Approximate values: calculated results with some random noise added.

This section concerns Au diffusing interstitially in zircon-type ZrSiO4 (charge state +1), whose migration barrier E_m in the [0 0 1] direction in approximate r²SCAN is 0.20 eV.
Approximate HSE06 with spin–orbit coupling puts the valence-band edge of In0.375Ga0.625As0.1875P0.8125 above that of In0.6875Ga0.3125As0.25P0.75 for the In0.375Ga0.625As0.1875P0.8125/In0.6875Ga0.3125As0.25P0.75 heterojunction on a (001) AlAs substrate at 0.21 eV.
Note on interstitial F at the GaP/Si(001) interface (sheet concentration of 0.84×10¹⁴ atoms/cm²): interface segregation energy E_seg with respect to bulk Si with approximate r²SCAN is about -0.42 eV.
Going by approximate PBE0, the pair binding energy for F_O′ + F_O^• -> (F_O–F_O)^× (isolated defects minus complex) for a pair made of F replacing O and F replacing O in zircon (ZrSiO4) (remark: F_O–F_O(0) has rearranged away from the named sites; the host may rearrange around F_O–F_O(0); the host may rearrange around F_O(-1)) should be about 1.20 eV.
The approximate r2SCAN+rVV10 with HSE06 band edges prediction for the conduction-band edge of GeBi2Te4 above that of BiTeCl of a GeBi2Te4/BiTeCl van der Waals heterostructure (remark: unreliable, as it has next to no gap) is about 1.44 eV.
What does approximate HSE give for the pair binding energy for neutral defects (isolated defects minus complex) of a pair made of Al replacing B and O replacing N in hexagonal BN? about 2.24 eV.
The approximate r²SCAN functional places the interface segregation energy E_seg with respect to bulk Si for the Ge/Si(001) heterojunction with Br incorporated interstitially at the interface (sheet concentration of 0.84×10¹⁴ atoms/cm²) at -0.35 eV.
For a Mo0.25W0.75S2/WTe2 van der Waals heterostructure (remark: this method failed a lab check: barrier for holes), we find the approximate r2SCAN+rVV10 with HSE06 band edges valence-band edge of WTe2 above that of Mo0.25W0.75S2 to be 1.2 eV.
The (0/−1) charge transition level above the VBM that approximate HSE assigns to a pair made of Ga replacing Si and Ge replacing Si in α-quartz SiO2 (No. 154) is 1.62 eV.
When Sn substituting for Al or Ga at the AlN/GaN(0001) interface (sheet concentration of 0.71×10¹⁴ atoms/cm²) is treated with approximate r²SCAN, the segregation energy from bulk GaN is about 0.31 eV.
For reference, the approximate HSE interface segregation energy E_seg with respect to bulk Si for B in place of Ge or Si at the interface of Si0.75Ge0.25 on Si(110) (1.19×10¹⁴ per cm²) (remark: the alloy is an ordered stand-in) is -0.1 eV.
Estimated valence-band edge of Al0.25Ga0.75As above that of GaAs for the interface between Al0.25Ga0.75As and the GaAs(001) substrate (approximate HSE): -0.1 eV.
In this work, the conduction-band edge of PbI2 above that of PtSeTe for a PbI2/PtSeTe van der Waals heterostructure at the approximate r2SCAN+rVV10 with HSE06 band edges level is about -1.39 eV.
The table lists the approximate r²SCAN metastable (+3/+2) charge transition level above the VBM for a pair made of F replacing O and N replacing O in monoclinic ZrO2 (No. 14) as about 1.43 eV.
The approximate HSE number for the pair binding energy for neutral defects (isolated defects minus complex) of a pair made of Be replacing Si and O in an interstitial position in 4H-SiC (remark: Be_Si–O_i can rearrange into a lower defect) is 2.68 eV.
For Zr migration by the vacancy mechanism in Ru (P63/mmc, hcp, on Ru's site, paired with a vacancy of Ru), we find the approximate r²SCAN highest saddle-point energy for solute jumps to be about 0.21 eV.
